These calculated values have been blurred a little, so none is exact

cubic BN, Mg_B-V_B pair
functional: approximate HSE06
remark: Mg_B–v_B can rearrange into a lower defect
charge-conserving binding energy for Mg_B(-1) + v_B(0) → Mg_B–v_B(-1): 0.61 eV

ferroelectric orthorhombic HfO2, complex of C in place of one O atom and a C atom occupying an O site
functional: approximate HSE06
remark: a level of C_O–C_O may be missing
fixed-charge binding energy (q = +2): 5.7 eV

Hf0.5Zr0.5O2 in hafnia's polar orthorhombic form, with Hf and Zr in alternate (001) planes, Ti at a site normally held by Hf and N at a site normally held by O side by side
functional: approximate HSE06
defect-pair binding energy for N_O(-1) + Ti_Hf(-1) → N_O–Ti_Hf(-2): 0.1 eV

beta-Si3N4, C_N substitution paired with an extra, interstitial H atom
functional: approximate HSE06
binding energy at E_F = mid-gap: 2 eV

zircon (ZrSiO4), lanthanum on the zirconium site beside an Al_Si substitution
functional: approximate HSE06
binding energy (Fermi level at mid-gap): -0.54 eV

bixbyite In2O3, Hf on In's site next to a vacancy of O
functional: approximate HSE06
binding energy at E_F = the host's own trapped hole's level: -0.92 eV

InGaZnO4 (P2/m), nearest-neighbour configuration of Al at a site normally held by Zn and a vacancy on the Zn sublattice, an ordered alloy
functional: approximate HSE06
binding energy associated with Al_Zn(+1) + v_Zn(-2) → Al_Zn–v_Zn(-1): 0.42 eV

cuprite Cu2O, complex of Cl at a site normally held by O and the N-on-O substitution at nearest-neighbour separation
functional: approximate HSE06
remark: Cl_O–N_O can rearrange into a lower defect
binding energy (attraction positive) for Cl_O(+1) + N_O(0) → Cl_O–N_O(+1): 0.63 eV

bulk 2H-MoS2, nearest-neighbour configuration of F substituting for S and Cl on the S sublattice
functional: approximate HSE06
fixed-charge binding energy for Cl_S(0) + F_S(0) → Cl_S–F_S(0): 0.24 eV

diamond-cubic Ge (Fd-3m), B occupying one Ge site in the first coordination shell of a vacant Ge site
functional: approximate HSE06
binding energy for B_Ge(-1) + v_Ge(-1) → B_Ge–v_Ge(-2): -0.19 eV

4H-SiC, P_Si-C_i pair
functional: approximate HSE06
binding energy (positive if they attract) (P_Si(+1) + C_i(-1) → P_Si–C_i(0)): 1.58 eV

tetragonal SrTiO3 (I4/mcm), complex of fluorine on the oxygen site and a Nb_Ti substitution
functional: approximate HSE06
remark: sensitive to the host's soft mode; the perfect host can distort, which the reference lacks
charge-neutral pair binding energy: -0.3 eV

fluorite CaF2, La on the Ca site paired with a V_F vacancy
functional: approximate HSE06
fixed-charge binding energy (q = -1): 1.08 eV

wurtzite GaN, Al on Ga's site next to O on N's site
functional: approximate HSE06
neutral binding energy: -0.39 eV

wurtzite BeO (P63mc), B replacing a Be atom paired with a H_i interstitial
functional: approximate HSE06
binding energy (positive if they attract) (between neutral defects): 4.55 eV

α-quartz SiO2, C at an O site next to an extra, interstitial Na atom
functional: approximate HSE06
remark: the host may rearrange around Na_i(-1)
binding energy (positive if they attract) (Fermi level at the conduction band's bottom): 1.31 eV

wurtzite ZnO (P63mc), nearest-neighbour pair of S at a site normally held by O and N substituting for O
functional: approximate HSE06
remark: N_O–S_O can rearrange into a lower defect
binding energy with the Fermi level at the conduction band's bottom: -0.28 eV

diamond cubic Si, Pt on Si's site next to Sb on Si's site
functional: approximate HSE06
stabilization energy of the pair in Pt_Si(-1) + Sb_Si(+1) → Pt_Si–Sb_Si(0): 0.26 eV

zinc-blende GaP (F-43m), O at a P site next to a V_Ga vacancy
functional: approximate HSE06
remark: v_Ga can rearrange into a lower defect
binding energy evaluated at the conduction band's bottom: 1.19 eV

alpha-SnO (P4/nmm), Ga_Sn-K_Sn complex
functional: approximate HSE06
stabilization energy of the pair in Ga_Sn(-1) + K_Sn(-1) → Ga_Sn–K_Sn(-2): -0.21 eV

β-Ga2O3, complex of Ca replacing a Ga atom and Ge on the Ga site
functional: approximate HSE06
binding energy for Ca_Ga(-1) + Ge_Ga(+1) → Ca_Ga–Ge_Ga(0): 0.53 eV

monoclinic ZrO2, Si on the Zr sublattice as a nearest neighbour of N on the O sublattice
functional: approximate HSE06
stabilization energy of the pair in N_O(+2) + Si_Zr(0) → N_O–Si_Zr(+2): 1.59 eV

hafnon, HfSiO4, Al_Si substitution paired with a Si_Hf substitution
functional: approximate HSE06
remark: Al_Si–Si_Hf can rearrange into a lower defect
binding energy of the -1 complex: 0.51 eV

corundum (Al2O3), Ti replacing an Al atom paired with a H_i interstitial
functional: approximate HSE06
reaction energy gain for Ti_Al(+1) + H_i(+1) → Ti_Al–H_i(+2): -0.53 eV

2H-WSe2, Mo substituting for W and the P_Se substitutional defect on neighbouring sites
functional: approximate HSE06
charge-conserving binding energy for Mo_W(0) + P_Se(-1) → Mo_W–P_Se(-1): 0.29 eV

Si2N2O (Cmc21), complex of O at a N site and O replacing a N atom
functional: approximate HSE06
remark: the host may rearrange around O_N–O_N(0)
binding energy (positive if they attract) (between neutral defects): 1.82 eV

cubic Sc2O3, vacancy on the scandium site beside zirconium at a scandium site
functional: approximate HSE06
remark: the host may rearrange around Zr_Sc–v_Sc(+2); the host may rearrange around v_Sc(+1)
association energy for Zr_Sc(+1) + v_Sc(+1) → Zr_Sc–v_Sc(+2): 0.28 eV

zinc-blende GaAs, Si at a site normally held by As adjacent to Cu occupying one Ga site
functional: approximate HSE06
remark: Cu_Ga–Si_As can rearrange into a lower defect
fixed-charge binding energy (q = -3): -0.55 eV

C (Fd-3m), Mg-on-C substitution in the first coordination shell of the B_C substitutional defect
functional: approximate HSE06
fixed-charge binding energy for B_C(-1) + Mg_C(+1) → B_C–Mg_C(0): 1.57 eV

rhombohedral LaAlO3, one Mg atom in place of a host Al atom and the Mg-on-Al substitution on neighbouring sites
functional: approximate HSE06
remark: the host may rearrange around Mg_Al–Mg_Al(+1)
fixed-charge binding energy for Mg_Al(0) + Mg_Al(+1) → Mg_Al–Mg_Al(+1): 0.71 eV

wurtzite AlN (P63mc), complex of Hf replacing an Al atom and substitutional O on the N sublattice
functional: approximate HSE06
binding energy with pair and constituents neutral: 1.24 eV

zinc-blende InP (F-43m), C_P-V_P pair
functional: approximate HSE06
complex binding energy, C_P(-1) + v_P(+1) → C_P–v_P(0): -0.03 eV